Surrogate-model predictions

C (space group Fd-3m), nearest-neighbour pair of an interstitial H atom and one B atom in place of a host C atom by ML-estimated HSE06 -> energy released by the reaction B_C(-1) + H_i(0) → B_C–H_i(-1) -0.21 eV
wurtzite AlN, nearest-neighbour configuration of Ge on the Al sublattice and substitutional Sn on the Al site by estimated HSE06 (remark: shallow levels aren't counted) -> ε(0/-2) referenced to the valence band edge 4.92 eV
HfZrO4 (space group Pc), first-neighbour pair formed by As on the O sublattice and N occupying one O site, an ordered alloy by ML-HSE06 (remark: shallow levels aren't counted) -> thermodynamic 0/-2 level above the valence band 3.14 eV
o-HfO2 (space group Pca21), La_Hf-Be_i pair by ML-HSE06 -> binding energy with the Fermi level at the conduction band's bottom 0.32 eV
monoclinic ZrO2, Al on Zr's site next to Be on Zr's site by ML-HSE06 -> binding energy (positive if they attract) (between neutral defects) 1.41 eV
silicon, interstitial Pd atom in charge state +1 by ML-estimated r2SCAN -> migration barrier 0.22 eV
rutile GeO2, interstitial Pt in the +2 charge state by ML-HSE06 -> activation energy for migration 1.27 eV
SiC, Fe_int(+1), 3C by ML-r2SCAN -> diffusion barrier 2.52 eV
wurtzite ZnO, complex of one F atom in place of a host O atom and the Ti_Zn substitutional defect at nearest-neighbour separation by ML-estimated HSE06 -> stabilization energy of the pair in F_O(+1) + Ti_Zn(+2) → F_O–Ti_Zn(+3) -1.22 eV
rock-salt TiN, I_N bound to a nearest-neighbour N vacancy by ML-predicted r2SCAN -> migration energy 3.62 eV
tetragonal SrTiO3 (space group I4/mcm), Y at a Sr site paired with a Ni interstitial by estimated HSE06 -> energy gain upon Y_Sr(+1) + Ni_i(0) → Y_Sr–Ni_i(+1) 0.04 eV
β-Ga2O3, Hf on the Ga site beside Cu in place of one Ga atom by ML-estimated HSE06 (remark: shallow levels aren't counted) -> thermodynamic +1/0 level above the valence band 1.31 eV
α-Al2O3, P at a site normally held by Al immediately neighbouring Cu at a site normally held by Al by ML-HSE06 (remark: shallow levels aren't counted) -> depth of the 0/-2 level below the CBM 2.39 eV
wurtzite GaN (space group P63mc), C on Ga's site next to interstitial vanadium (V, which isn't a vacancy) by surrogate HSE -> binding energy (positive if they attract) (between neutral defects) 2.49 eV
zircon, ZrSiO4, Li_Si-Na_i pair by ML-estimated HSE06 -> neutral binding energy 5.89 eV
ceria (CeO2) (space group Fm-3m), Se on O's site next to Ti on Ce's site by ML-HSE06 (remark: shallow levels aren't counted) -> E(+6/+4) − E_VBM 0.73 eV
bulk 2H-MoS2, single Co interstitial immediately neighbouring the S interstitial by ML-HSE06 -> neutral binding energy 0.6 eV
SnO, Br interstitial in charge state +1, tetragonal by surrogate HSE06 -> migration barrier 0.81 eV
zinc-blende GaAs, Ga vacancy paired with the Y-on-Ga substitution at nearest-neighbour distance by ML-estimated HSE06 (remark: shallow levels aren't counted) -> -1/-2 thermodynamic level below the CBM 0.82 eV
Si2N2O (space group Cmc21), complex of B substituting for Si and F replacing a N atom by estimated HSE06 -> complex binding energy for total charge +1 3.68 eV
BN (space group F-43m), Ga on B's site next to interstitial vanadium (V, which isn't a vacancy) by ML-DFT-HSE06 -> binding energy (positive if they attract) (between neutral defects) 1.2 eV
HfSiO4 (space group I41/amd), Sc migration by the interstitial mechanism, zircon-type, charge +3 by estimated r2SCAN -> migration energy 0.83 eV
InGaZnO4 (space group P2/m), complex of a single Si atom replacing O and F substituting for O at nearest-neighbour separation, an ordered alloy by ML-estimated HSE06 -> binding energy (positive if they attract) (F_O(+1) + Si_O(0) → F_O–Si_O(+1)) 0.34 eV
β-Si3N4 (space group P63/m), As on Si's site next to Nb on Si's site by ML-estimated HSE06 -> binding energy with the Fermi level at the conduction band's bottom -0.15 eV
SiGe, ordered as zinc blende (the real alloy is random), O_Si-Co_i pair by estimated HSE06 -> binding energy (positive if they attract) (Fermi level at mid-gap) 0.88 eV
cubic BAs (space group F-43m), Fe substituting for B next to substitutional Sc on the B site by ML-HSE06 -> fixed-charge binding energy for Fe_B(+1) + Sc_B(0) → Fe_B–Sc_B(+1) 0.21 eV
bixbyite In2O3, Br occupying one O site next to a single Ca atom replacing In by estimated HSE06 -> association energy for Br_O(+3) + Ca_In(0) → Br_O–Ca_In(+3) 1.35 eV
germanium, Te_Ge-V_Ge pair by ML-predicted HSE06 (remark: shallow levels aren't counted) -> location of ε(0/-1) above the valence band edge 0.23 eV
TiO2 (space group I41/amd), P_O with a neighbouring V_O with charge +1, anatase by ML-r2SCAN -> migration barrier 2.07 eV
rutile SnO2, substitutional P on the O sublattice beside an In atom occupying a Sn site by surrogate HSE06 -> fixed-charge binding energy for In_Sn(-1) + P_O(+5) → In_Sn–P_O(+4) 2.8 eV